# Neural-network predictions for materials that may not exist (not simulated directly)

We ran ML-DD-r²SCANH with spin-orbit coupling on orthorhombic lead cadmium oxide (Pb₂CdO₃) (space group Pnma, no. 62) and found that its excess of the least direct gap over the band gap by DD-r2SCANH is 0.23 eV.
We ran ML-DD-r²SCANH with spin-orbit coupling on ZnSb2 (space group P43212) and found that its excess of the least direct gap over the band gap by DD-r2SCANH is 0.06 eV.
We ran ML-DD-r²SCANH with spin-orbit coupling on orthorhombic Zn₂Ge₅N₈ (space group Pmn2₁, no. 31) and found that its excess of the least direct gap over the band gap by DD-r2SCANH is 0.00 eV.
When orthorhombic zinc diphosphide (space group Pna2₁, no. 33) is calculated with ML-DD-r²SCANH, the excess of the least direct gap over the band gap by DD-r2SCANH is 0.21 eV.
When tetragonal Mg₄TeSe₃ (space group I4̄2m, no. 121) is calculated with ML-DD-r²SCANH with spin-orbit coupling, the excess of the least direct gap over the band gap by DD-r2SCANH is 0.00 eV.
When tetragonal InLu₂O₄I (space group P4/mmm, no. 123) is calculated with ML-DD-r²SCANH with spin-orbit coupling, the excess of the least direct gap over the band gap by DD-r2SCANH is 0.06 eV.
We ran ML-DD-r²SCANH with spin-orbit coupling on tetragonal Ag₂ZnTeS₄ (space group I4̄, no. 82) and found that its excess of the least direct gap over the band gap by DD-r2SCANH is 0.16 eV.
When tetragonal bismuth phosphide (BiP₂) (space group P4₁2₁2, no. 92) is calculated with ML-DD-r²SCANH with spin-orbit coupling, the excess of the least direct gap over the band gap by DD-r2SCANH is 0.18 eV.
When tetragonal KCO (space group I4/mmm, no. 139) is calculated with ML-DD-r²SCANH with spin-orbit coupling, the excess of the least direct gap over the band gap by DD-r2SCANH is 0.02 eV.
When monoclinic Ba₂Zn₂BrF₇ (space group P2₁/m, no. 11) is calculated with ML-DD-r²SCANH with spin-orbit coupling, the excess of the least direct gap over the band gap by DD-r2SCANH is 0.01 eV.
We ran ML-DD-r²SCANH with spin-orbit coupling on trigonal KGeSbTe₃ (space group P3m1, no. 156) and found that its excess of the least direct gap over the band gap by DD-r2SCANH is 0.10 eV.
We ran ML-DD-r²SCANH with spin-orbit coupling on monoclinic MnCu₄AgSbTe₂S₄ (space group P2₁/c, no. 14) and found that its excess of the least direct gap over the band gap by DD-r2SCANH is 0.05 eV.
We ran ML-DD-r²SCANH with spin-orbit coupling on rhombohedral Ba₂Ac₃Mg₂Br₄F₁₃ (space group R3̄, no. 148) and found that its excess of the least direct gap over the band gap by DD-r2SCANH is 0.01 eV.
When monoclinic Hg₄Ge₂Te₄O₃ (space group P2₁, no. 4) is calculated with ML-DD-r²SCANH with spin-orbit coupling, the excess of the least direct gap over the band gap by DD-r2SCANH is 0.08 eV.
We ran ML-DD-r²SCANH with spin-orbit coupling on monoclinic magnesium metasilicate (space group C2/c, no. 15) and found that its excess of the least direct gap over the band gap by DD-r2SCANH is 0.10 eV.
We ran ML-DD-r²SCANH with spin-orbit coupling on tetragonal silver magnesium aluminum sulfide (AgMg₂AlS₄) (space group I4̄2m, no. 121) and found that its excess of the least direct gap over the band gap by DD-r2SCANH is 0.09 eV.